Fr4Zr2TlI4Cl11 (P21/c); ML-r2SCAN+rVV10; conduction-band effective mass 2.05 m_0
InKSe3 (P1); ML-r2SCAN+rVV10; conduction-band effective mass 0.74 m_0
Y2CaO4 (Pnma); ML-DFT-r2SCAN; conduction-band effective mass 0.86 m_0
GaCoBaO4 (P4_122); ML-r2SCAN+U; conduction-band effective mass 4.2 m_0
YTlNa2O4 (P2/m); ML-DFT-r2SCAN; conduction-band effective mass 0.40 m_0
CuAg2LiCl6 (P1); ML-DFT-r2SCAN; conduction-band effective mass 4.2 m_0
LaAg2NaBr6 (P1); ML-r2SCAN+rVV10; conduction-band effective mass 2.9 m_0
C2H10Ce2F10N2 (C2/c); ML-r2SCAN+rVV10; conduction-band effective mass 48 m_0
ordered Cu2Cd0.5Zn0.5GeS4 (P-42m); ML-DFT-r2SCAN; conduction-band effective mass 0.165 m_0
P2Sr2O7 (Cmcm); ML-HSE06 with spin-orbit coupling where it matters, over all directions; conduction-band effective mass 0.52 m_0
In2SiSe5 (P2_1/c); ML-r2SCAN+rVV10; conduction-band effective mass 0.28 m_0
LaBaCl5 (C2/c); ML-r2SCAN+rVV10; conduction-band effective mass 23.1 m_0